Rough figures, taken from calculations and perturbed at random.

At the approximate HSE level, the migration barrier (in all three dimensions) for migration of the Sc(Ga)–V(Ga) pair in zinc-blende GaP (F4̄3m, No. 216, q = -3) is 2.2 eV.
The short answer is that the approximate r²SCAN+rVV10 work of separation for the orthorhombic PdS₂(001)/cubic TlBr(100) interface is 0.75 J/m².
The approximate HSE functional places the segregation energy (from the interior of Si) for Na_i at the Ge/Si(111) heterointerface (impurity sheet density 1.95×10¹⁴ cm⁻²) at about -0.2 eV.
The approximate r²SCAN prediction for the migration barrier (along [0 0 1]) of interstitial He diffusion in WC-type TaN (P6̄m2, No. 187) is about 1.14 eV.
The entry for substitutional Si on the Ge site at the GaAs/Ge(001) interface (impurity sheet density 1.55×10¹⁴ cm⁻²) records the approximate HSE shift of the band offsets (GaAs less Ge) as about -0.03 eV.
